| Crystal | Symmetry | Case | Functional | Remark | Result |
|---|---|---|---|---|---|
| monoclinic C3H9AlF3P | #11 | - | ML-r²SCAN+rVV10 | without LO-TO splitting | highest optical phonon frequency at Γ 3220 cm^-1 |
| interface between Mo2B and 4H-SiC(000-1) | - | - | ML-DFT-r2SCAN | - | interfacial energy γ 2.48 J m⁻² |
| orthorhombic NbCoO4 | #65 | - | ML-DFT-r2SCAN | - | predicted energy band gap 0.29 eV |
| hexagonal germanium (Ge) | #194 | silicon in an interstitial position (Si(i)), at the chemical potential limit most favorable to the defect | ML-r²SCAN with HSE06 band edges | further charges may be stable | formation energy (E_F = E_g/2) 3.59 eV |
| amorphous Ge5Sb46Se49 | - | - | ML-r²SCAN+rVV10 | a learned potential made the glass | formation energy relative to the pure elements -0.11 eV atom⁻¹ |
| monoclinic Hf11N15 (11-1) surface | #12 | - | ML-DFT-r2SCAN | - | surface energy per unit area 1.38 J m⁻² |
| amorphous In56Zn22Ge11Sn11 oxide | - | - | ML-r²SCAN+rVV10 | a learned potential made the glass | formation energy relative to the pure elements -1.74 eV atom⁻¹ |
| amorphous C20O8Si72 (density 2.451 g/cm³) | - | - | ML-r²SCAN+rVV10 | a learned potential made the glass | elastic modulus (E) 144 GPa |
| tetragonal BaLa2Cr3Ag3Ge3 | #129 | - | ML-DFT-r2SCAN | - | predicted energy band gap 0.00 eV |
| amorphous In0.8Hf0.2O1.6 on 4H-SiC | - | - | ML-r²SCAN with hybrid band edges | a learned potential made the glass; this method failed a lab check | conduction-edge offset (In0.8Hf0.2O1.6 relative to 4H-SiC) -1.85 eV |
| monoclinic Cu2ZnGeTe3S | #8 | iodine at the tellurium position (I(Te)) | ML-r²SCAN with HSE06 band edges | further charges may be stable | (+1/0) defect level above the top of the valence band 0.48 eV |
| triclinic C15H17SiBrB5 | #2 | - | ML-r²SCAN+rVV10 | - | average electron effective mass 5.8 m_0 |
| triclinic BaScBTe2Se8 | #1 | - | ML-DFT-r2SCAN | - | predicted energy band gap 1.22 eV |
| Nb3Pb on amorphous Al2O3 with 4.5 O/nm² between them | - | - | ML-DFT-r2SCAN | a learned potential made the glass; this method failed a lab check | metal gate effective work function 4.42 eV |
| BaAs2Te2Se6 | P-1 | - | ML-r²SCAN+rVV10 | - | predicted energy band gap 0.72 eV |
| Al2SiO5 | C2 | (100) surface | ML-r²SCAN+U | - | surface energy per unit area 1.42 J m⁻² |
| SnB4Pd3O16 | I-4m2 | (111) surface | ML-DFT-r2SCAN | - | surface energy per unit area 0.95 J m⁻² |
| triclinic Fr3K(TeO3)2 | #1 | - | ML-DFT-HSE06 | - | high-frequency dielectric constant 2.83 |
| amorphous SiScSrTiOxNy (Si:Sc:Sr:Ti = 39:36:21:4, O:N = 86:14) | - | - | ML-DFT-HSE06 | a learned potential made the glass | predicted energy gap including band tails 4.26 eV |
| monoclinic Rb2SiSe4 | #12 | - | ML-r²SCAN+rVV10 | - | average electron effective mass 1.12 m_0 |
| Hf3C2 | Fddd | (103) surface | ML-DFT-r2SCAN | - | WF 3.51 eV |
| rhombohedral Fe3Sb2O7Br | #160 | - | ML-r²SCAN+U+rVV10 | - | bulk modulus B_0 56 GPa |
| tetragonal HfTiZn | #123 | - | ML-DFT-r2SCAN | - | E_form -0.15 eV atom⁻¹ |
| PtGa2 on Ga2AsP(001) | - | - | ML-DFT-r2SCAN | - | interfacial energy γ 0.98 J m⁻² |